# Properties predicted by machine learning

ML-r²SCAN+rVV10 with HSE06 band edges gives the GeO2(10-11) (P3121)/InSe(0001) (P63/mmc) interface a valence band discontinuity ΔEv (positive if higher in GeO2) of -3.24 eV.
ML-r²SCAN+rVV10 with HSE06 band edges gives the SmSI(0001) (R-3m)/SnO(001) (P4/nmm) interface (remark: 4f levels left out) a valence band discontinuity ΔEv (positive if higher in SmSI) of -2.36 eV.
ML-r²SCAN+rVV10 with HSE06 band edges predicts that the CdS(110) (F-43m)/CdSe(110) (F-43m) interface has a valence band discontinuity ΔEv (positive if higher in CdS) of -0.43 eV.
ML-r²SCAN+rVV10 with HSE06 band edges predicts that I41/amd TaBO4(110) on Cmc21 SrBi2Ta2O9(100) has a valence band discontinuity ΔEv (positive if higher in TaBO4) of -0.30 eV.
ML-r²SCAN+rVV10 with HSE06 band edges gives the PbBrF(001) (P4/nmm)/Sr2PdO3(001) (Immm) interface a valence band discontinuity ΔEv (positive if higher in PbBrF) of -2.73 eV.
ML-r²SCAN+rVV10 with HSE06 band edges predicts that the NaHF2(01-12) (R-3m)/ZrO2(001) (P42/nmc) interface has a valence band discontinuity ΔEv (positive if higher in NaHF2) of -2.63 eV.
ML-r²SCAN+rVV10 with HSE06 band edges gives the CuAlSe2(101) (I-42d)/Sc2O3(100) (Ia-3) interface a valence band discontinuity ΔEv (positive if higher in CuAlSe2) of 2.68 eV.
ML-r²SCAN+rVV10 with HSE06 band edges gives the TiS3(10-1) (P21/m)/ScAlN2(110) (Pmc21) [wurtzite (10-10)] interface a valence band discontinuity ΔEv (positive if higher in TiS3) of 0.73 eV.
ML-r²SCAN+rVV10 with HSE06 band edges gives the AlP(110) (F-43m)/Ta3N5(110) (Cmcm) interface a valence band discontinuity ΔEv (positive if higher in AlP) of 0.78 eV.
ML-r²SCAN+rVV10 with HSE06 band edges gives P4/nmm AgLaOS(001) on P-3m1 TiS2(0001) a valence band discontinuity ΔEv (positive if higher in AgLaOS) of -0.02 eV.
ML-r²SCAN+rVV10 with HSE06 band edges gives the ZnTe(110) (F-43m)/Bi2TeO6(010) (Cmce) interface a valence band discontinuity ΔEv (positive if higher in ZnTe) of 2.19 eV.
ML-r²SCAN+rVV10 with HSE06 band edges gives the Si3Ge(112) (P-4m2) [diamond structure (110)]/SbI3(10-11) (R-3) interface a valence band discontinuity ΔEv (positive if higher in Si3Ge) of 1.08 eV.